| crystal | symmetry | case | theory | remark | result |
|---|---|---|---|---|---|
| Pm-3m LaAlO3(100) on F-43m AlP(100) | - | - | ML-r2SCAN+rVV10 with HSE06 band edges | - | valence offset (film less substrate) -2.60 eV |
| Hf3Ge | P4_2/n | (111) face | ML-r2SCAN+rVV10 | - | work function 3.80 eV |
| MgTcO3 | Pm | - | ML-r²SCAN | - | electron effective mass 2.18 electron masses |
| crystalline TiMo on a-HfSiO4, with 2 interfacial O atoms per nm² | - | - | ML-r²SCAN | a learned potential made the glass; this method failed a lab check | effective work function 4.10 eV |
| Si0.90625Ge0.03125Sn0.0625/Si0.65625Ge0.34375 heterojunction, (001) orientation, at the in-plane lattice constant of Si0.5Ge0.5 | - | - | ML-HSE06 with spin–orbit coupling | this method failed a lab check | electron barrier from the first layer into the second 0.14 eV |
| WAl28Nb15Mg26 | Im-3m | - | ML-r²SCAN | - | plasma frequency 2.34 eV |
| gold(110) [Fm-3m]/Ba3P4(010) [Fdd2] stack | - | - | ML-r2SCAN+rVV10 with HSE06 band edges | this method failed a lab check | electron barrier 0.53 eV |
| LaAl0.25Sc0.75O3/silver tantalate heterojunction, (001) orientation, at the in-plane lattice constant of SrZrO3 | - | - | an ML model of a dielectric-dependent hybrid with spin–orbit coupling | this method failed a lab check | electron barrier from the first layer into the second -2.34 eV |
| non-crystalline Si44Ge27S29 | - | - | ML-r2SCAN with HSE06's shift | a learned potential made the glass; this method failed a lab check | predicted Tauc gap 1.18 eV |
| TiSeS | P2_1/c | (100) face, from the bulk band edges | ML-r2SCAN+rVV10 | - | ionization energy 5.89 eV |
| HfCr on a-ZrO2 | - | - | ML-r²SCAN | a learned potential made the glass | unrelaxed work of separation 4.07 J/m² |
| SnZrO3 | R-3 | hydrogen interstitial (H(i)) | an ML model of the study of a defect (r2SCAN+rVV10, against HSE06's band edges) | further charges may be stable | defect's formation energy in mid-gap, under the growth that favours it 1.40 eV |
| Rb2PtBr6 | Fm-3m | - | ML-HSE06 | - | predicted band gap 2.11 eV |
| AgSrRh2O6 | P4/mmm | - | ML-r2SCAN+U | - | predicted band gap 0.00 eV |
| In2Ga3P3S3 | C2 | interstitial Fe, in the growth that favours it most | ML-r2SCAN with HSE06 band edges | further charges may be stable | formation energy with Fermi level in mid gap 1.69 eV |
| FeInMn2La4N3 | P4/mmm | - | ML-r²SCAN | - | formation energy -0.91 eV per atom |